intermetallic Sc2Ir3Ru (P6_3/mmc, hexagonal) by ML-r²SCAN -> interband imaginary permittivity ε″ at 3 eV 19.7
intermetallic Ba2PdCu3Ga4 (P-4m2, tetragonal) by ML-r²SCAN -> interband imaginary permittivity ε″ at 3 eV 5.90
intermetallic Ca3Ga2Sn4 (C2/m, monoclinic) by ML-r²SCAN -> interband imaginary permittivity ε″ at 3 eV 19.6
Yb7Co4PGe12 (P4/m, tetragonal) by ML-r²SCAN -> interband imaginary permittivity ε″ at 3 eV 15.4